A machine-learned model estimated all of the following values to approximate the stated functional; they are not calculations or measurements. Some random noise has been added.

For an arsenic atom occupying an oxygen lattice site paired with an oxygen interstitial in monoclinic zirconia, the estimated HSE binding energy of the complex (neutral defects, > 0 is attractive) is about 3.0 eV.
For a system consisting of a pair made of interstitial B and interstitial Ni in wurtzite BeO, the estimated HSE pair binding energy for neutral defects (> 0 is attractive) is 1.0 eV.
The estimated HSE result for the pair binding energy (neutral defects, positive = bound) of a vacancy of Cu next to a vacancy of O in Cu2O (Pn-3m) is 1.7 eV.
Estimated HSE | the (Fe_Si + v_C) complex in 4H-SiC | pair binding energy (neutral pair from neutral constituents, isolated defects minus complex) | about 3.19 eV
In the case of an arsenic atom occupying a silicon lattice site complexed with a beryllium atom occupying a nitrogen lattice site in sinoite (disilicon dinitride oxide), the binding energy (positive if they attract) (between neutral defects) from estimated HSE is 4.9 eV.
Question: For the Ru adatom next to Ru substituting for W in 1L-WSe2, what is the neutral-state binding energy in estimated HSE? Answer: 2.48 eV.
For a defect pair of a substitutional vanadium impurity at the Zn site and the Zr interstitial in zinc-blende ZnTe, estimated HSE gives the binding energy for neutral pair from neutral constituents (positive if bound) as about 2.18 eV.
Method: estimated HSE; property: binding energy Eb for neutral defects (positive = bound); structure: the fluorine–antimony complex (F_i–Sb_O) in α-SnO (P4/nmm, tetragonal); value: about 0.47 eV.
In this work, the binding energy (positive if they attract) (between neutral defects) for a defect pair of phosphorus at the oxygen position and rhenium at the tin position in rutile tin dioxide at the estimated HSE level is 1.5 eV.
For bismuth on the aluminum site adjacent to interstitial lithium in AlN (aluminum nitride), the binding energy (positive if they attract) (between neutral defects) expected from estimated HSE is about 0.5 eV.
In the case of interstitial palladium paired with a magnesium dopant on a zirconium site in monoclinic zirconium dioxide, the binding energy (positive if they attract) (between neutral defects) from estimated HSE is 5.3 eV.
In the case of the (Si_O–As_O) defect complex in cubic Y2O3 (#206), the pairing energy (neutral defects, energy released on pairing) from estimated HSE is about 1.2 eV.
Evaluating the complex binding energy for neutral defects (positive if bound) for Sb on N's site next to vanadium on B's site in h-BN (P63/mmc) with estimated HSE gives 1.4 eV.
We report the estimated HSE E_b (energy released on pairing) for neutral defects for Br on O's site next to interstitial S in MgO (Fm-3m) as about 3.30 eV.
Turning to a nearest-neighbor Br_O–Sb_O pair in cuprite Cu2O, the estimated HSE E_bind (> 0 is attractive) for neutral pair from neutral constituents amounts to 1.6 eV.
What does estimated HSE give for the binding energy (positive if they attract) (between neutral defects) of interstitial Na next to interstitial Sc in zinc-blende ZnS (F-43m)? 1.24 eV.
